Formula	Functional	Remark	Result
P-3m1 Pr2O3(0001) on I4/mmm Ca4As2O(103)	ML-r²SCAN+rVV10	this method failed a lab check	separation work 0.81 J m-2
HfAlSiO$_x$ glass (Hf:Al:Si = 54:29:17)	ML-r²SCAN+rVV10	a learned potential made the glass	elastic modulus 134 GPa